Surrogate-model predictions for possibly hypothetical materials.

ML-r2SCAN predicts that Al₃Rh₄ (space group R-3) has an interband contribution to ε2 at 0.5 eV of 63.
ML-r2SCAN gives CaGdLiF6 (space group P-6) a mh* along c of 6.2 m_0.
ML-r2SCAN gives NbTi₃Mo₄ (space group P4/mmm) an interband contribution to ε2 at 1 eV of 27.5.
ML-r2SCAN predicts that Ti₃Ni₄Bi₂Se₂ (space group I-42m) has a below-gap reflectance of 0.410.
ML-r2SCAN with HSE06 band edges predicts that Ga on Zn's site in CdZn7Se8 (space group F-43m) (in the growth that favours it most) (remark: further charges may be stable) has a defect formation energy of the 0 charge state for EF at the valence band edge of 0.86 eV.
ML-r2SCAN predicts that Sr₂Pd₄InSb₃ (space group R32) has an interband contribution to ε2 at 5 eV of 6.41.
ML-r2SCAN+rVV10 gives hexagonal Cr₂AlC(0001) deposited on cubic ScPd₃(100) a minimum interfacial distance of 2.48 Å.
ML-r2SCAN+rVV10 shifted to the HSE06 gap gives Ba₃GeBi₃ (space group P6₃/m) an index of refraction at 589 nm for light polarized perpendicular to the c-axis of 2.96.